Estimated by a model fitted to DFT

Compound; Method; Remark; Work of separation [J/m2]
F-43m AlP(100) on top of I4/mmm BaO2(001); estimated r2SCAN+rVV10; -; 1.3
I41md TaP(001) on top of C2/m Hf2Te(001); estimated r2SCAN+rVV10; -; 2.6
R-3m Cs2O(10-14) on R-3m RbLaS2(10-11); estimated r2SCAN+rVV10; -; 0.5
P63/mmc Tc(10-11) on top of R-3c Ga2O3(10-11); estimated r2SCAN+rVV10; this method failed a lab check: work of separation; 2.7
P63/mmc Ti3Al(10-10) on top of Fm-3m CaS(100); estimated r2SCAN+rVV10; this method failed a lab check: work of separation; 1.2
I4/mmm CaO2(001) on top of P-3m1 Mg3Sb2(10-11); estimated r2SCAN+rVV10; -; 0.7
V(110) on Ca-ended CaZrO3(010) (orthorhombic perovskite structure); estimated r2SCAN+rVV10; this method failed a lab check: a work of adhesion's change between two substrates; 1.6
Fm-3m ScSb(100) on top of Fm-3m ThGe(100); estimated r2SCAN+rVV10; -; 1.8
Fm-3m Co2FeGa(100) on top of Pm-3n W(100); estimated r2SCAN+rVV10; -; 5.1
Fm-3m Pb(110) on Pm-3m FeRh(110); estimated r2SCAN+rVV10; -; 2
P-62m SrAs(10-10) on top of I-42d ZnCN2(110); estimated r2SCAN+rVV10; -; 0.9
Im-3m V(100) on I-42d CdSnAs2(100); estimated r2SCAN+rVV10; this method failed a lab check: work of separation; 2.7
I4/mmm In(001) on top of Pm-3m HfIr3(100); estimated r2SCAN+rVV10; -; 3.6
I4/mmm In(001) on top of Pmmn RuB2(100); estimated r2SCAN+rVV10; -; 2
I41/amd YSi2(103) on top of Im-3m V(110); estimated r2SCAN+rVV10; -; 3.5
P63mc MoN(11-20) on top of Pcca BiGaO3(010); estimated r2SCAN+rVV10; this method failed a lab check: work of separation; 1.5
P42/mnm TaO2(101) on top of Fm-3m Cu(100); estimated r2SCAN+rVV10; -; 1.7
I4/mmm TiAl3(101) on top of I4/mmm NbGa3(001); estimated r2SCAN+rVV10; -; 3.1
P63/mmc Co(10-10) on top of Fm-3m KH(100); estimated r2SCAN+rVV10; this method failed a lab check: work of separation; 1.5
Pnma LaGaO3(001) on top of Pnma NdScO3(100); estimated r2SCAN+rVV10; -; 3
P4/mbm Hf3Si2(110) on top of P63/mmc La(0001); estimated r2SCAN+rVV10; -; 3.1
Pnma SrSnO3(001) on top of F-43m VFeSb(110); estimated r2SCAN+rVV10; -; 2.6
I4/mcm W5Si3(100) on top of Fddd TiSi2(111); estimated r2SCAN+rVV10; -; 3
Cmcm VB(010) on top of R-3m RbTmO2(0001); estimated r2SCAN+rVV10; this method failed a lab check: work of separation; 0.4
Im-3m Ta(110) on top of Pmc21 AlInN2(110) [wurtzite (10-10)]; estimated r2SCAN+rVV10; this method failed a lab check: work of separation; 3.1
Ti(0001) on MgB2(10−11) (aluminium diboride structure); estimated r2SCAN+rVV10; this method has passed no lab check, and failed one on pairs that react; 4
Pm-3m YPd3(110) on top of Pm-3m BaSnO3(110); estimated r2SCAN+rVV10; this method failed a lab check: work of separation; 2.3
P42/mnm MoO2(100) on top of P-62m Pd2Si(0001); estimated r2SCAN+rVV10; -; 1.4
P6/mmm ZrB2(0001) on top of F-43m YNiBi(110); estimated r2SCAN+rVV10; this method failed a lab check: work of separation; 3
Fm-3m Au(110) on Pm-3m SrTl(100); estimated r2SCAN+rVV10; -; 2.7
Pm-3m Pd3Sn(111) on top of P63/mmc RhTe(10-10); estimated r2SCAN+rVV10; -; 1.4
Fm-3m Pt(110) on top of Pm-3m ThRh3(100); estimated r2SCAN+rVV10; -; 4.7